# Estimates from a network trained on simulations for materials that may not exist (not first-principles results)

Q: What does ML-r2SCAN meta-GGA give for a (001)-oriented CaBaGe surface (Pnma) (from the bulk band edges)?
A: The ionization energy is 2.2 eV.

Q: What does ML-r2SCAN meta-GGA give for the (100) surface of Bi2Sc4O9 (Pbam) (from the bulk band edges)?
A: The ionization energy is 4.9 eV.

Task: estimate the ML-HSE06 hybrid DFT result for a (10-10)-oriented AlBe<sub>3</sub>CuO<sub>5</sub> surface (P3m1) (from the bulk band edges).
Answer: ionization energy 5.7 eV

Q: What does ML-r2SCAN meta-GGA give for the (10-10) surface of SrAl2O6 (P-31m) (from the bulk band edges)?
A: The ionization energy is 6.1 eV.

Q: What does ML-HSE06 hybrid DFT give for a (332)-oriented MgO<sub>2</sub> surface (I4/mcm) (from the bulk band edges)?
A: The ionization energy is 6.7 eV.

Task: estimate the ML-HSE06 hybrid DFT result for a (001) slab of BaTiN2 (I41/amd, tetragonal) (from the bulk band edges).
Answer: ionization energy 2.4 eV

Q: What does ML-r2SCAN meta-GGA give for a (001)-oriented NpRb<sub>4</sub>O<sub>5</sub> surface (I4) (from the bulk band edges)?
A: The ionization energy is 2.5 eV.

Task: estimate the ML-r2SCAN+rVV10 result for a (001)-oriented C<sub>8</sub>H<sub>8</sub>MnN<sub>4</sub>O<sub>2</sub>Se<sub>2</sub> surface (P2<sub>1</sub>/c) (from the bulk band edges).
Answer: ionization energy 4.9 eV